These calculated values have been blurred a little, so none is exact

wurtzite GaN, S replacing N adjacent to Mn replacing Ga (S_N–Mn_Ga) by approximate HSE06 => Eb for n-type limit, EF = Ec (positive if bound) 0.54 eV
monoclinic HfZrO₄ (No. 7), Sr replacing Hf adjacent to Sr replacing Hf (Sr_Hf–Sr_Hf), alloy in an ordered configuration by approximate HSE06 (remark: Sr_Hf–Sr_Hf(-4) can rearrange into a lower defect) => Eb for (Sr_Hf–Sr_Hf)′′′′ formed from Sr_Hf′′ + Sr_Hf′′ (positive if bound) -1.14 eV
diamond cubic Si (Fd-3m), Zn on Si's site next to interstitial Si by approximate HSE06 (remark: Zn_Si–Si_i(+1) has rearranged away from the named sites) => Eb for (Zn_Si–Siᵢ)• formed from Zn_Si′ + Siᵢ•• (positive if bound) 4.2 eV
wurtzite BeO (No. 186), missing O atom (v_O) by approximate HSE06 (remark: some electrons of v_O(-4) may be the host's own; v_O(-4) has rearranged away from the named sites; v_O(-4) may not be converged; the host may rearrange around v_O(-4)) => Ec − ε(4−/2−) 0.81 eV